Properties predicted by machine learning (not first-principles results)

With ML-HSE06 with spin-orbit coupling where it matters, we obtain for ZnGa$_{2}$SiN$_{4}$ [Pc, No. 7] an electron effective mass of 0.270 m_e.

With ML-DFT (r2SCAN), we obtain for RbTlUO$_{4}$ [I4mm, No. 107] an electron effective mass of 27.2 m_e.

With ML-DFT (r2SCAN), we obtain for FeGe$_{4}$As$_{4}$ [P1, No. 1] an electron effective mass of 0.39 m_e.

With ML-DFT (r2SCAN), we obtain for Na3HoSi2O7 [P63/m] an electron effective mass of 0.52 m_e.

With ML-r2SCAN+U, we obtain for Ra$_{2}$CoNbO$_{6}$ [I4/mmm, No. 139] an electron effective mass of 5.5 m_e.

With ML-r2SCAN+rVV10, we obtain for Rb$_{2}$BeSiS$_{4}$ [Fddd, No. 70] an electron effective mass of 0.85 m_e.

Calculations on Cs$_{2}$NbS$_{3}$ [P$\bar{1}$, No. 2] with ML-r2SCAN+rVV10 yield an electron effective mass of 2.69 m_e.

Calculations on Cs$_{6}$Au$_{3}$I$_{2}$Br [C2/m, No. 12] with ML-r2SCAN+rVV10 yield an electron effective mass of 0.62 m_e.

Calculations on Zr$_{2}$TiSiO$_{6}$ [P$\bar{1}$, No. 2] with ML-r2SCAN+U yield an electron effective mass of 2.24 m_e.

With ML-DFT (r2SCAN), we obtain for K$_{3}$Cu$_{2}$HAs$_{4}$O$_{14}$ [P$\bar{1}$, No. 2] an electron effective mass of 16.7 m_e.

With ML-DFT (r2SCAN), we obtain for Rb2Na2CuBiO4 [Cm] an electron effective mass of 1.12 m_e.

Calculations on ScHgGaS4 [P-1] with ML-DFT (r2SCAN) yield an electron effective mass of 0.66 m_e.

Calculations on Ce3CuSnS7 [P63] with ML-DFT (r2SCAN) yield an electron effective mass of 15.7 m_e.

Calculations on PuAl$_{2}$Sn$_{4}$Cl$_{4}$ [C2/c, No. 15] with ML-r2SCAN+rVV10 yield an electron effective mass of 1.77 m_e.

Calculations on Zr4TaNb3Rh4O24 [P3m1] with ML-r2SCAN+U yield an electron effective mass of 1.90 m_e.

With ML-DFT (r2SCAN), we obtain for ordered MnIn$_{0.5}$Ga$_{1.5}$SiSe$_{4}$ [Pmn2$_{1}$, No. 31] an electron effective mass of 0.77 m_e.

With ML-r2SCAN+U, we obtain for MnRh$_{2}$O$_{4}$ [Cc, No. 9] an electron effective mass of 1.59 m_e.

Calculations on Sr2SiS4 [Pnma] with ML-DFT (r2SCAN) yield an electron effective mass of 0.93 m_e.

With ML-r2SCAN+rVV10, we obtain for C$_{6}$H$_{16}$Br$_{4}$Cu$_{2}$N$_{2}$ [P2$_{1}$/c, No. 14] an electron effective mass of 0.76 m_e.

With ML-r2SCAN+U, we obtain for monoclinic MnSO$_{3}$·3H$_{2}$O an electron effective mass of 6.4 m_e.

With ML-DFT (r2SCAN), we obtain for YCu$_{18}$Sc$_{17}$O$_{36}$ [P$\bar{3}$m1, No. 164] an electron effective mass of 1.35 m_e.

Calculations on C$_{6}$H$_{18}$O$_{8}$P$_{2}$Zn [C2/c, No. 15] with ML-r2SCAN+rVV10 yield an electron effective mass of 0.96 m_e.

Calculations on Na$_{2}$LaBiTe$_{4}$ [P2/m, No. 10] with ML-r2SCAN+rVV10 yield an electron effective mass of 0.33 m_e.

Calculations on Na$_{3}$Cu$_{2}$OsO$_{6}$ [C2/m, No. 12] with ML-DFT (r2SCAN) yield an electron effective mass of 4.5 m_e.

With ML-DFT (r2SCAN), we obtain for La3YTi4O14 [R-3m] an electron effective mass of 1.62 m_e.

With ML-r2SCAN+rVV10, without spin-orbit coupling, over all directions, we obtain for Hf(IO$_{3}$)$_{4}$ [P$\bar{1}$, No. 2] an electron effective mass of 1.18 m_e.

With ML-r2SCAN+rVV10, we obtain for C$_{7}$H$_{10}$N$_{6}$O$_{8}$S [R$\bar{3}$m, No. 166] an electron effective mass of 7.1 m_e.

With ML-r2SCAN+U, we obtain for LaCrSe3 [Pnma] an electron effective mass of 0.58 m_e.

Calculations on CsNb$_{4}$Br$_{11}$ [Pmma, No. 51] with ML-DFT (r2SCAN) yield an electron effective mass of 3.2 m_e.

With ML-DFT (r2SCAN), we obtain for CsAgCN [Ima2, No. 46] an electron effective mass of 0.53 m_e.

With ML-DFT (r2SCAN), we obtain for La$_{2}$Y$_{2}$B$_{2}$O$_{9}$ [Pm, No. 6] an electron effective mass of 3.4 m_e.

Calculations on Fe$_{3}$TiO$_{8}$ [P6$_{3}$mc, No. 186] with ML-r2SCAN+U yield an electron effective mass of 3.3 m_e.